Estimates for ideal, clean interfaces

Crystal, Theory, Remark, Result
W(110) on RuO2(110) (rutile structure), ML-estimated r²SCAN+rVV10, "this method has passed no lab check, and failed one on pairs that react", ideal work of separation (W_sep) 4.13 J/m2
Cmcm ZrSi2(021) on Pnma Ir2Si(100), ML-estimated r²SCAN+rVV10, -, separation work 4.54 J/m2